# Values estimated by a neural network for known or invented materials

Be16Sr7BaAs16 in P-3m1
functional: ML-HSE06
electronic contribution to the dielectric constant: 9

KPr2S2O8F3 in Cc
functional: ML-HSE06
electronic contribution to the dielectric constant: 2.6